Surrogate-model predictions for known or invented materials (not simulated directly).

GaAlAs2 (space group No. 2), interchange of one Al atom and one Ga atom, charge: 0 by ML-r2SCAN meta-GGA => formation energy of a pair of neighbouring anti-site defects 0.0 eV
ZrGeTe4 (space group No. 36), interchange of one Ge atom and one Zr atom, charge: 0 by ML-r2SCAN+rVV10 => formation energy of a pair of neighbouring anti-site defects 1.1 eV
Mg2MnCo2GeO8 (space group Pmna), Mg and Co on each other's sites, charge: 0 by ML-r2SCAN meta-GGA => formation energy of a pair of neighbouring anti-site defects 0.1 eV
SrMgIn3 (space group No. 119), interchange of one In atom and one Mg atom, charge: 0 by ML-r2SCAN meta-GGA => formation energy of a pair of neighbouring anti-site defects 0.2 eV
La3Rh2Pt (space group No. 11), interchange of one Rh atom and one Pt atom, charge: 0 by ML-r2SCAN meta-GGA => formation energy of a pair of neighbouring anti-site defects 0.1 eV
In6Ga4Ir5O25 (space group R-3m), Ir and In on each other's sites, charge: 0 by ML-r2SCAN meta-GGA => formation energy of a pair of neighbouring anti-site defects 1.5 eV
Ba6Sr4Mn5Se6S9 (space group No. 15), interchange of one Ba atom and one Mn atom, charge: 0 by ML-r2SCAN+U => formation energy of a pair of neighbouring anti-site defects 2.5 eV
Si2SAs (space group No. 122), interchange of one As atom and one Si atom, charge: 0 by ML-r2SCAN meta-GGA => formation energy of a pair of neighbouring anti-site defects 1.0 eV
Hf2CoGa3 (space group No. 8), interchange of one Co atom and one Ga atom, charge: 0 by ML-r2SCAN meta-GGA => formation energy of a pair of neighbouring anti-site defects 0.7 eV
Sr3ZnPdO6 (space group No. 167), interchange of one Pd atom and one Sr atom, charge: 0 by ML-r2SCAN meta-GGA => formation energy of a pair of neighbouring anti-site defects 3.6 eV
LiZn2CoMn2O8 (space group No. 20), interchange of one Co atom and one Mn atom, charge: 0 by ML-r2SCAN+U => formation energy of a pair of neighbouring anti-site defects 0.3 eV
CaYO2(O2) (space group No. 8), interchange of one Y atom and one Ca atom, charge: 0 by ML-r2SCAN meta-GGA => formation energy of a pair of neighbouring anti-site defects 0.0 eV